Values estimated by a neural network for known or invented materials (not simulated directly):

compound, symmetry, case, functional, result
Ta₄NbC₄, I4/m, -, ML-DFT-r2SCAN, formation energy from the elements -0.7 eV/atom
1L-Sb₂Te₃/As (0001) interface, -, -, ML-r2SCAN+rVV10, unrelaxed separation energy per unit area 0.3 J m⁻²
Sr₃ScRh₆, P1̄, "neutral Sr vacancy defect, Sr-rich", ML-DFT-r2SCAN, formation enthalpy 2.4 eV
(012)-oriented Fe₂WO₆ surface, P1̄, -, ML-DFT-r2SCAN, E_vac − E_VBM 7.1 eV